## Rb12CeTe3F10 (space group Im-3m)
ML-HSE06 results
predicted band gap: 1.89 eV

## TaAl2BiO7 (space group P-1)
ML-HSE06 results
predicted band gap: 4.44 eV

## Pr2AlGa3N6 (space group P-3m1)
ML-HSE06 results
remark: 4f levels left out
predicted band gap: 1.59 eV

## CaSc2Ti2O7(OH)2·H2O (space group Pnma)
ML-HSE06 results
predicted band gap: 4.97 eV

## La5AuTe4 (space group I4/mmm)
ML-HSE06 results
predicted band gap: 0.00 eV

## Ag16GaSc7B8O32 (space group I-4)
ML-HSE06 results
predicted band gap: 2.20 eV

## Sc2TeO2 (space group Pnma)
ML-HSE06 results
predicted band gap: 1.29 eV

## BaSrZr2B4S12 (space group P-1)
ML-HSE06 results
predicted band gap: 2.56 eV